Estimated by a model fitted to DFT

| Formula | Functional | Remark | Result |
|---|---|---|---|
| Pt3Sn (111) on N-ended Ti3AlN (001) (antiperovskite type) | estimated r²SCAN+rVV10 | this method has passed no lab check, and failed one on pairs that react | interfacial cleavage energy 3.38 J m-2 |
| hexagonal CdSe (10-10)/CaTe (100) | estimated r²SCAN+rVV10 | - | work of separation (WoS) 0.45 J m-2 |
| Pd4S (100)/LaCrO3 (100) | estimated r²SCAN+rVV10 | this method failed a lab check: work of separation | work of separation (WoS) 1.66 J m-2 |
| Mo2C (010)/Hf2N2S (01-11) | estimated r²SCAN+rVV10 | this method failed a lab check: work of separation | work of separation (WoS) 2.73 J m-2 |
| TaB2 (10-12)/Ti3SiC2 (10-12) | estimated r²SCAN+rVV10 | - | work of separation (WoS) 4.3 J m-2 |
| P63/mmc Tm(0001) on R-3m RbDyO2(0001) | estimated r²SCAN+rVV10 | this method failed a lab check: work of separation | work of separation (WoS) 0.37 J m-2 |
| R3m NiS(11-20) on C2/m Pt3Si(11-1) | estimated r²SCAN+rVV10 | - | work of separation (WoS) 1.79 J m-2 |
| TiN (001) on PdSi (111) (MnP type) | estimated r²SCAN+rVV10 | this method has passed no lab check, and failed one on pairs that react | interfacial cleavage energy 1.59 J m-2 |
| Na (110) on Sr2TiO4 (001) (K2NiF4 type) | estimated r²SCAN+rVV10 | this method failed a lab check: a work of adhesion's change between two substrates | interfacial cleavage energy 0.5 J m-2 |
| ScGe (001)/Na (100) | estimated r²SCAN+rVV10 | - | work of separation (WoS) 0.85 J m-2 |
| NbTe4 (100)/Rh2P (110) | estimated r²SCAN+rVV10 | - | work of separation (WoS) 1.21 J m-2 |
| CoGe (001)/Ti3SiC2 (0001) | estimated r²SCAN+rVV10 | - | work of separation (WoS) 4.24 J m-2 |